A (112) slab of ordered BeTe$_{0.6}$Se$_{0.4}$ (#119) was studied in ML-r2SCAN, where its surface energy equals 0.48 J/m2.